At the ML-r²SCAN level, DyRhSn (P-62m) shows a shear modulus of 42 GPa.

According to ML-r²SCAN, Cs2CoAgH6 (Cmcm) has a CBM effective mass of 1.2 mₑ.

At the ML-r²SCAN level, Ti5MoAl2 (Amm2) shows an estimated energy band gap of 0.0 eV.

According to ML-r2SCAN+rVV10, a-Ti0.66Zn0.23Nb0.11O1.82 (remark: a learned potential made the glass) has an energy of formation of -3.0 eV atom⁻¹.

According to ML-r²SCAN, a RuO2/α-Ga2O3(0001) stack has an interfacial energy of 1.2 J m⁻².

According to ML-r2SCAN+rVV10 with HSE06 band edges, cubic CaSe(100) with an orthorhombic AuSn4(010) overlayer, coincidence cell 2 (remark: this method failed a lab check) has an electron barrier height of 1.3 eV.

According to ML-r²SCAN, Si4Rh(11-1) surface (Cm) has a vacuum work function of 4.8 eV.

According to ML-r²SCAN, Li2GaAsC2(10-14) surface (R-3m) has an ionization energy of 3.8 eV.

According to ML-r²SCAN, Ra2CuZnS4 (P4/mmm) has a bulk elastic modulus of 48 GPa.

According to ML-r2SCAN with HSE06's shift, amorphous Sb52S13Te27Se8 (remark: a learned potential made the glass; this method failed a lab check) has an estimated Tauc band gap of 0.6 eV.

According to ML-r²SCAN, Cs3Rb3V4InBiO16 (Pmn2_1) has a bulk elastic modulus of 36 GPa.

At the ML-r2SCAN+rVV10 level, a-Hf0.87Ge0.09B0.04O1.98 (remark: a learned potential made the glass) shows an energy of formation of -3.5 eV atom⁻¹.

At the ML-r2SCAN+rVV10 level, the In(001)/ML ZrNCl junction shows an unrelaxed work of adhesion of 0.3 J m⁻².

At the ML-r²SCAN level, CsCuSiS3 (P2_1/c) shows a CBM effective mass of 0.9 mₑ.

At the ML-PBE0 level, Sr2TiO4 (I4/mmm) shows an estimated energy band gap of 4.3 eV.

At the ML-r²SCAN level, CaZn2(20-23) surface (P6_3/mmc) shows a surface energy per unit area of 0.9 J m⁻².